# Properties predicted by machine learning for materials that may not exist (not simulated directly)

When a (131)-oriented surface of Ca$_2$N$_2$Te (C2/m) is calculated with ML-r²SCAN, the E$_{vac}$ − E$_{VBM}$ is 3.5 eV. When a (102)-oriented surface of GeS (P2$_1$2$_1$2$_1$) is calculated with ML-r2SCAN+rVV10, the E$_{vac}$ − E$_{VBM}$ is 5.3 eV. We ran ML-r2SCAN+D4 on the (0001) surface of Sb2Te3 (R-3m) and found that its E$_{vac}$ − E$_{VBM}$ is 5.0 eV. When a (111)-oriented surface of Ra$_2$Sr$_4$Sn$_3$Te$_{12}$ (P2$_1$/m) is calculated with ML-r²SCAN, the E$_{vac}$ − E$_{VBM}$ is 4.7 eV. We ran ML-r²SCAN on a (211)-oriented surface of ScAuPb (F$\bar{4}$3m) and found that its E$_{vac}$ − E$_{VBM}$ is 4.0 eV. We ran ML-r²SCAN on a (011)-oriented surface of BaBe$_2$Ga$_6$Sb$_6$ (P$\bar{1}$) and found that its E$_{vac}$ − E$_{VBM}$ is 4.1 eV. When the (010) surface of CsAcCoO4 (P21/m) is calculated with ML-r²SCAN, the E$_{vac}$ − E$_{VBM}$ is 4.1 eV. When a (103)-oriented surface of RbNaCdTe$_2$ (I$\bar{4}$m2) is calculated with ML-r2SCAN+rVV10, the E$_{vac}$ − E$_{VBM}$ is 4.4 eV. We ran ML-r2SCAN+rVV10 on a (321)-oriented surface of Y(HBr$_2$)$_3$ (Im$\bar{3}$) and found that its E$_{vac}$ − E$_{VBM}$ is 7.5 eV. When the (100) surface of Ba4LuLaSc2O10 (P-1) is calculated with ML-r²SCAN, the E$_{vac}$ − E$_{VBM}$ is 4.1 eV. When the (111) surface of ZnMn4Se5 (I-4) is calculated with ML-r2SCAN+U, the E$_{vac}$ − E$_{VBM}$ is 5.9 eV. When a (010)-oriented surface of Er$_2$Si$_2$NiSeO$_{11}$ (P1) is calculated with ML-r²SCAN (remark: 4f levels left out), the E$_{vac}$ − E$_{VBM}$ is 6.7 eV. We ran ML-r²SCAN on a (21$\bar{3}$0)-oriented surface of GaSiSe (P6$_3$mc) and found that its E$_{vac}$ − E$_{VBM}$ is 5.4 eV. We ran ML-r²SCAN on a (110)-oriented surface of K$_2$MoO$_3$ (C2/c) and found that its E$_{vac}$ − E$_{VBM}$ is 1.9 eV. We ran ML-r2SCAN+U on a (010)-oriented surface of ordered Ba$_{0.25}$Sr$_{2.75}$Co$_2$O$_6$ (C2/m) and found that its E$_{vac}$ − E$_{VBM}$ is 3.6 eV. When a (010)-oriented surface of CdAlAsSe (Pca2$_1$) is calculated with ML-r²SCAN, the E$_{vac}$ − E$_{VBM}$ is 5.5 eV. When a (120)-oriented surface of BaLi$_7$HgTl$_7$O$_{16}$ (C2/m) is calculated with ML-r²SCAN, the E$_{vac}$ − E$_{VBM}$ is 5.2 eV. We ran ML-r²SCAN on a (010)-oriented surface of Ba$_2$Si$_3$O$_6$(SeO$_3$)$_2$ (P$\bar{1}$) and found that its E$_{vac}$ − E$_{VBM}$ is 6.3 eV. When a (001)-oriented surface of ordered Ba$_{0.25}$Ca$_{1.75}$Nb$_2$O$_7$ (Cm) is calculated with ML-r²SCAN, the E$_{vac}$ − E$_{VBM}$ is 6.2 eV. We ran ML-r2SCAN+rVV10 on a (102)-oriented surface of ordered KMg$_{0.5}$Cd$_{0.5}$Sb (P$\bar{4}$m2) and found that its E$_{vac}$ − E$_{VBM}$ is 3.5 eV. When a (20$\bar{1}$)-oriented surface of CaSc$_{16}$Zn$_8$Ge$_7$O$_{48}$ (C2/c) is calculated with ML-r²SCAN, the E$_{vac}$ − E$_{VBM}$ is 6.5 eV. We ran ML-r²SCAN on a (0001)-oriented surface of BaAl$_2$P$_2$ (P6$_3$/mmc) and found that its E$_{vac}$ − E$_{VBM}$ is 2.5 eV. We ran ML-r2SCAN+rVV10 on a (0001)-oriented surface of Zr$_4$VMo$_{12}$SbO$_{48}$ (P3) and found that its E$_{vac}$ − E$_{VBM}$ is 7.2 eV. We ran ML-r2SCAN+U on a (001)-oriented surface of CaPu$_2$TlWO$_{10}$ (P2/c) and found that its E$_{vac}$ − E$_{VBM}$ is 6.3 eV.